Estimates for ideal, clean interfaces

AlB2-type ThNi<sub>2</sub>(10-10) deposited on trigonal AgScSe<sub>2</sub>(10-12) by estimated r2SCAN+rVV10 (remark: this method failed a lab check: work of separation) → interfacial work of separation 2.03 J/m2
P6/mmm ThIr5(0001) on Pm-3m RbCaF3(100) by estimated r2SCAN+rVV10 (remark: this method failed a lab check: work of separation) → interfacial work of separation 0.91 J/m2
CaF<sub>2</sub>(110)–V(110) interface by estimated r2SCAN+rVV10 (remark: this method failed a lab check: a work of adhesion's change between two substrates) → interfacial work of separation 0.7 J/m2
I4/mmm Nd2O2Te(103) on Cmcm Sr2Ta2O7(010) by estimated r2SCAN+rVV10 → interfacial work of separation 0.88 J/m2
P-3m1 HfTe2(0001) on Pnma SnS(100) by estimated r2SCAN+rVV10 (remark: this method failed a lab check: work of separation) → interfacial work of separation 0.33 J/m2
tetragonal TaMoN(001) deposited on trigonal SrMg<sub>2</sub>As<sub>2</sub>(10-11) by estimated r2SCAN+rVV10 (remark: this method failed a lab check: work of separation) → interfacial work of separation 0.83 J/m2
tetragonal ZnCN<sub>2</sub>(110) deposited on cubic SrCl<sub>2</sub>(110) by estimated r2SCAN+rVV10 → interfacial work of separation 0.59 J/m2
tetragonal Hf<sub>2</sub>Si(101) deposited on cubic NaBr(100) by estimated r2SCAN+rVV10 (remark: this method failed a lab check: work of separation) → interfacial work of separation 0.69 J/m2
P63/mmc Ta3AlC2(0001) on F-43m InP(111)A by estimated r2SCAN+rVV10 (remark: this method failed a lab check: work of separation) → interfacial work of separation 3.33 J/m2
ThO<sub>2</sub>(110)–Al<sub>3</sub>Sc(111) interface by estimated r2SCAN+rVV10 (remark: this method failed a lab check: a work of adhesion's change between two substrates) → interfacial work of separation 0.97 J/m2
fcc Cu(100) deposited on TiSi<sub>2</sub>(021) [Cmcm] by estimated r2SCAN+rVV10 → interfacial work of separation 3.03 J/m2
rhombohedral Pt<sub>2</sub>Te<sub>3</sub>(0001) deposited on cubic Na<sub>2</sub>S(111) by estimated r2SCAN+rVV10 (remark: this method failed a lab check: work of separation) → interfacial work of separation 0.26 J/m2
cubic LaNi<sub>2</sub>(111) deposited on hexagonal V<sub>2</sub>AlC(0001) by estimated r2SCAN+rVV10 → interfacial work of separation 3.09 J/m2
P4/nmm ZrSiS(001) on I4/mcm Co2B(211) by estimated r2SCAN+rVV10 → interfacial work of separation 1.64 J/m2
orthorhombic V<sub>3</sub>B<sub>4</sub>(001) deposited on cubic YIr<sub>2</sub>(110) by estimated r2SCAN+rVV10 → interfacial work of separation 4.84 J/m2
Heusler Co<sub>2</sub>MnSn(111) deposited on cubic LuRh<sub>2</sub>(100) by estimated r2SCAN+rVV10 → interfacial work of separation 4.15 J/m2
P63/mmc YSF(0001) on Pm-3m BaSnO3(100) by estimated r2SCAN+rVV10 → interfacial work of separation 1.64 J/m2
Mg-terminated MgB<sub>2</sub>(0001)–Zn(0001) interface by estimated r2SCAN+rVV10 (remark: this method has passed no lab check, and failed one on pairs that react) → interfacial work of separation 1.78 J/m2
perovskite SrBiO<sub>3</sub>(010) deposited on cubic ScNiSb(110) by estimated r2SCAN+rVV10 → interfacial work of separation 2.99 J/m2
rock-salt LiF(100) deposited on rhombohedral Sr<sub>2</sub>NBr(10-14) by estimated r2SCAN+rVV10 → interfacial work of separation 0.47 J/m2
C2/m CuAl(11-2) on Cmcm VB(111) by estimated r2SCAN+rVV10 → interfacial work of separation 3.24 J/m2
orthorhombic HfTe<sub>5</sub>(010) deposited on α-Pt<sub>2</sub>Si(101) by estimated r2SCAN+rVV10 → interfacial work of separation 0.87 J/m2
cubic SrTe(100) deposited on cubic Cs<sub>2</sub>TeBr<sub>6</sub>(100) by estimated r2SCAN+rVV10 → interfacial work of separation 0.18 J/m2
cubic Si(100) deposited on tetragonal Zn<sub>3</sub>P<sub>2</sub>(001) by estimated r2SCAN+rVV10 → interfacial work of separation 1.28 J/m2
hexagonal ZrB<sub>2</sub>(0001) deposited on tetragonal FePt(101) by estimated r2SCAN+rVV10 → interfacial work of separation 4.64 J/m2
rhombohedral As(0001) deposited on cubic GaN(110) by estimated r2SCAN+rVV10 (remark: this method failed a lab check: work of separation) → interfacial work of separation 0.6 J/m2
I41/amd YSi2(001) on P4/mmm FePt(001) by estimated r2SCAN+rVV10 → interfacial work of separation 5.41 J/m2
monoclinic Ni<sub>3</sub>Sn<sub>4</sub>(001) deposited on rhombohedral AgScO<sub>2</sub>(01-12) by estimated r2SCAN+rVV10 (remark: this method failed a lab check: work of separation) → interfacial work of separation 1 J/m2
I4/mmm NbPd3(001) on Pnma Nb2C(100) by estimated r2SCAN+rVV10 → interfacial work of separation 4.11 J/m2
hexagonal Mg(0001) deposited on hexagonal YB<sub>2</sub>(10-11) by estimated r2SCAN+rVV10 → interfacial work of separation 1.53 J/m2
Pm-3m RuAl(110) on R3c Ag3AsSe3(11-20) by estimated r2SCAN+rVV10 (remark: this method failed a lab check: work of separation) → interfacial work of separation 1.91 J/m2
cubic Ti<sub>2</sub>C(111) deposited on trigonal TiS<sub>2</sub>(0001) by estimated r2SCAN+rVV10 (remark: this method failed a lab check: work of separation) → interfacial work of separation 3.94 J/m2